Machine-learning estimates, not calculations

beta-SiC, first-neighbour pair formed by an extra Be atom between lattice sites and a single Cl atom replacing Si by ML-predicted HSE06 => binding energy (positive if they attract) (Cl_Si(0) + Be_i(+2) → Cl_Si–Be_i(+2)) 1.51 eV
monoclinic ZrO2 (P21/c), one Si atom in place of a host O atom in the first coordination shell of Ca occupying one Zr site by estimated HSE06 (remark: shallow levels aren't counted) => depth of the +4/+2 level below the CBM 2.52 eV
Hf0.5Zr0.5O2 in hafnia's polar orthorhombic form, with Hf and Zr in alternate (001) planes, nearest-neighbour pair of a single Fe atom replacing Hf and one Na atom in place of a host Hf atom by ML-estimated HSE06 => pair binding energy (Fe_Hf(+1) + Na_Hf(0) → Fe_Hf–Na_Hf(+1)) 0.58 eV
monoclinic HfO2, Ti_Hf-Be_i pair by estimated HSE06 => binding energy with pair and constituents neutral 1.53 eV
diamond cubic Si (Fd-3m), N_i defect directly beside Cu occupying one Si site by ML-predicted HSE06 => binding energy at E_F = mid-gap 1.62 eV
CaF2 (Fm-3m), Au migration by the interstitial mechanism, fluorite-type, charge +1 by ML-estimated HSE06 => migration barrier 1.28 eV
alpha-Al2O3, substitutional titanium on the aluminum sublattice beside beryllium substituting for aluminum by ML-HSE06 (remark: shallow levels aren't counted) => energy of the +2/+1 transition above the valence band top 0.47 eV
C, interstitial Hf atoms, q = +4, diamond-cubic by ML-r2SCAN => rate-limiting migration barrier 2.62 eV
zinc-blende GaAs, W on Ga's site next to interstitial O by ML-estimated HSE06 => charge-conserving binding energy for W_Ga(+1) + O_i(0) → W_Ga–O_i(+1) 0.28 eV
bixbyite Sc2O3, Al-on-Sc substitution with one Co atom in an interstitial position as its nearest neighbour by ML-estimated HSE06 (remark: shallow levels aren't counted) => transition level for 0/-1 relative to the VBM 5.18 eV
TiO2 (P42/mnm), Sb_Ti–V_Ti complex with charge -3, rutile by estimated r2SCAN => activation energy for migration 2.32 eV
2H-AlN, nearest-neighbor pair of an extra, interstitial N atom and Cd substituting for Al by estimated HSE06 (remark: shallow levels aren't counted) => -1/-2 charge-state transition energy above the VBM 3.47 eV
β-Ga2O3, Mo atom occupying a Ga site next to interstitial H by estimated HSE06 => binding energy (positive if they attract) (Fermi level at the host's own trapped hole's level) -0.99 eV
rock-salt MgO, In_Mg-Li_i pair by ML-predicted HSE06 (remark: shallow levels aren't counted) => ε(+2/+1) − E_V 5.53 eV
crystalline InGaZnO4, with Ga and Zn ordered in rows, single H interstitial and an interstitial Cr atom on neighbouring sites by estimated HSE06 => binding energy (positive if they attract) (Fermi level at the conduction band's bottom) 0.45 eV
bixbyite In2O3, Zn atom occupying an In site beside a Ba atom occupying an In site by ML-predicted HSE06 => charge-conserving binding energy for Ba_In(0) + Zn_In(0) → Ba_In–Zn_In(0) 1.15 eV
SiGe, ordered as zinc blende (the real alloy is random), Pt_Si-Cr_i pair by ML-HSE06 => binding energy, neutral complex from neutral partners 1.43 eV
BAs, C interstitial with charge -1, zinc-blende by surrogate r2SCAN => rate-limiting migration barrier 1.21 eV
zircon (ZrSiO4), nearest-neighbour pair of C occupying one O site and one Al atom in place of a host Zr atom by ML-estimated HSE06 => charge-neutral pair binding energy 3.39 eV
2H-WSe2, Be on the W site paired with a Zn atom occupying a W site by ML-HSE06 => binding energy (positive if they attract) (Fermi level at the conduction band's bottom) -1.55 eV
GaSb (F-43m), Na migration by the vacancy mechanism, zinc-blende, on Ga's site, paired with a vacancy of Ga, charge +1 by ML-estimated r2SCAN => diffusion barrier 1.68 eV
wurtzite ZnO, As_O substitution paired with a N atom occupying an O site by surrogate HSE06 (remark: shallow levels aren't counted) => location of ε(-1/-2) above the valence band edge 2.35 eV
zinc-blende ZnSe, +3 state of Ta atom at an interstitial site by ML-r2SCAN => migration barrier 1.38 eV
sinoite (Si2N2O), Ti_Si substitution beside substitutional carbon on the oxygen sublattice by estimated HSE06 (remark: shallow levels aren't counted) => E(0/-1) − E_VBM 2.7 eV
wurtzite GaN, Zn in place of one Ga atom beside Cu on the Ga site by surrogate HSE06 => binding energy (positive if they attract) (Fermi level at mid-gap) -0.26 eV